# ML estimates for known or invented materials (not first-principles results)

ML-r2SCAN+rVV10 run on C12H22BN [P21] finished: heat capacity per unit mass at constant volume and 298 K = 1.43 J g⁻¹ K⁻¹
ML-r2SCAN shifted to the HSE06 gap run on KTeF6 [R-3m] finished: c-axis refractive index at 589 nm = 1.49
ML-r2SCAN run on SiIrAl2 [P4/mmm] finished: E_coh with spin-orbit coupling = 5.01 eV atom⁻¹
ML-r2SCAN run on LaHfZnSi2 [I-4m2] finished: volume-normalized absorption cross section of a small nanosphere in water (700–1350 nm) = 5.36 μm²/μm³